Within ML-r2SCAN+rVV10 with HSE06 band edges, P4/nmm ThOS(001) on Pn-3m SiC2N4(111) is found to have a band offset VBM(ThOS) − VBM(SiC2N4) of 0.44 eV.
the MgSb2O6 (101)/BaS (100) heterojunction, lattice match 2 was studied in ML-r2SCAN+rVV10 with HSE06 band edges, where its band offset VBM(MgSb2O6) − VBM(BaS) equals -1.88 eV.
the ScNbO4 (110)/SrMg2As2 (0001) heterojunction was studied in ML-r2SCAN+rVV10 with HSE06 band edges, where its band offset VBM(ScNbO4) − VBM(SrMg2As2) equals -4.02 eV.
Within ML-r2SCAN+rVV10 with HSE06 band edges, the Ca2GeO4 (010)/WSe2 (0001) heterojunction is found to have a band offset VBM(Ca2GeO4) − VBM(WSe2) of -1.69 eV.
Cmc21 Bi2SiO5(100) on I-42d SiO2(001) was studied in ML-r2SCAN+rVV10 with HSE06 band edges, where its band offset VBM(Bi2SiO5) − VBM(SiO2) equals 1.64 eV.
Within ML-r2SCAN+rVV10 with HSE06 band edges, P-4m2 CdZnTe2(100) [zincblende (110)] on P4/nmm AgLaOS(001) is found to have a band offset VBM(CdZnTe2) − VBM(AgLaOS) of -0.05 eV.
F-43m ZnS(110) on Pnma GaAsTe(001) was studied in ML-r2SCAN+rVV10 with HSE06 band edges, where its band offset VBM(ZnS) − VBM(GaAsTe) equals -1.35 eV.
Within ML-r2SCAN+rVV10 with HSE06 band edges, the ScAlO3 (001)/K2PtCl6 (110) heterojunction is found to have a band offset VBM(ScAlO3) − VBM(K2PtCl6) of 0.61 eV.